KYMgTe3 (Cmcm)
functional: ML-r2SCAN+rVV10
modulus of rigidity: 12.7 GPa

tetragonal V-Cr-Ga compound V2CrGa (P4_2/mmc, no. 131)
functional: ML-DFT (r2SCAN)
modulus of rigidity: 78 GPa

monoclinic BiSb3Te6 (Cm, no. 8)
functional: ML-r2SCAN+rVV10
modulus of rigidity: 19.4 GPa

rhombohedral HgLaNO (R3m, no. 160)
functional: ML-DFT (r2SCAN)
modulus of rigidity: 23.5 GPa

VNi2Pt2 (C2/m)
functional: ML-DFT (r2SCAN)
modulus of rigidity: 98 GPa

monoclinic tantalum vanadium telluride (Ta2VTe4) (P2_1/m, no. 11)
functional: ML-DFT (r2SCAN)
modulus of rigidity: 35.2 GPa

Ti7Co (Immm)
functional: ML-DFT (r2SCAN)
modulus of rigidity: 48.3 GPa

CaAu2RuSi (Imm2)
functional: ML-DFT (r2SCAN)
modulus of rigidity: 37.6 GPa

orthorhombic lithium hafnium oxide (Li2HfO3) (Cmc2_1, no. 36)
functional: ML-r2SCAN+U
modulus of rigidity: 40.0 GPa

monoclinic ordered Cs1.5Na0.5HfO3 (P2_1/m, no. 11)
functional: ML-DFT (r2SCAN)
modulus of rigidity: 20.2 GPa

trigonal magnesium gallium antimonide (Mg8Ga6Sb7) (P-3, no. 147)
functional: ML-DFT (r2SCAN)
modulus of rigidity: 18.4 GPa

orthorhombic Zr-Nb-Mo compound ZrNb2Mo (Immm, no. 71)
functional: ML-DFT (r2SCAN)
modulus of rigidity: 50 GPa

orthorhombic AsC4F28O4P3 (Pbam, no. 55)
functional: ML-DFT (r2SCAN)
modulus of rigidity: 4.54 GPa

triclinic C22H24La2O16 (P-1, no. 2)
functional: ML-r2SCAN+rVV10
modulus of rigidity: 10.4 GPa

tetragonal Ti-Nb compound Ti4Nb3 (I4/mmm, no. 139)
functional: ML-DFT (r2SCAN)
modulus of rigidity: 27.4 GPa

Y4Se3O2 (C2/m)
functional: ML-r2SCAN+rVV10
modulus of rigidity: 41.4 GPa